ML-r2SCAN+rVV10 gives Hg3HfTe2F6 in C2/m a hole mass of 1.11 m0.
ML-r2SCAN gives MoMn2TeO8 in Cmmm a K_0 of 186 GPa.
ML-r2SCAN predicts that non-crystalline Al-Zn-Hf-Si-O (cation ratio Al:Zn:Hf:Si = 64:18:10:8) (remark: a learned potential made the glass) has an ε_s of 9.9.
ML-r2SCAN+rVV10 predicts that WBaO4 in C2/c (for T = 300 K) has a lattice contribution to thermal conductivity in the isotopically pure limit of 2.13 W/mK.
ML-HSE06 + SOC predicts that an InGaSb (In content 43.75%)/ZnCdSe (Zn content 62.5%) heterostructure (substrate: In0.375Al0.625Sb(001)) (remark: this method failed a lab check) has a conduction band offset of Zn0.625Cd0.375Se with respect to In0.4375Ga0.5625Sb of -0.23 eV.
ML-HSE06 + SOC predicts that an InGaAs (In content 50%)/Hg0.375Zn0.3125Mg0.3125S0.875Te0.125 heterostructure (substrate: InAs(001)) (remark: this method failed a lab check) has a conduction band offset of Hg0.375Zn0.3125Mg0.3125S0.875Te0.125 with respect to In0.5Ga0.5As of 0.26 eV.
ML-r2SCAN+D3 gives a-Ga-As-Si (26 at.% As and 10 at.% Si, balance Ga) (remark: a learned potential made the glass) an estimated band gap E_g excluding band-tail states of 1.66 eV.
ML-r2SCAN+rVV10 with HSE06 band edges predicts that the hexagonal Mg(0001)/rhombohedral RbErS2(10-14) interface (remark: this method failed a lab check; 4f levels left out) has an n-type Schottky barrier height of 0.65 eV.
ML-r2SCAN+rVV10 with HSE06 band edges gives monolayer WS2 in contact with CoSi2(111) (remark: this method failed a lab check) an n-type Schottky barrier height of 1.32 eV.
ML-r2SCAN predicts that a crystalline AuCuN2 electrode on HfO2 (remark: a learned potential made the glass; this method failed a lab check) has an effective work function (EWF) of 4.49 eV.
ML-r2SCAN gives the (11-20) face of AlAs in P6_3mc a valence band maximum below the vacuum level of 5.66 eV.
ML-r2SCAN+rVV10 gives MoRb3O4F in Pnma a shear modulus G of 13.2 GPa.